Estimates for ideal, clean interfaces

| crystal | functional | remark | work of separation [J/m²] |
|---|---|---|---|
| P-3m1 Ta2C(01-11) on Fm-3m HfN(100) | ML-estimated r²SCAN+rVV10 | - | 2.97 |
| Ti₃AlC (111)/SrMg₂As₂ (0001) junction | ML-estimated r²SCAN+rVV10 | this method failed a lab check: work of separation | 1.52 |
| platinum (111) in contact with anti-anatase-structured dimolybdenum nitride (101) | ML-estimated r²SCAN+rVV10 | this method has passed no lab check, and failed one on pairs that react | 3.96 |
| Ba₃SnO (111)/Ag₂ZnSiS₄ (010) junction | ML-estimated r²SCAN+rVV10 | this method failed a lab check: work of separation | 1.43 |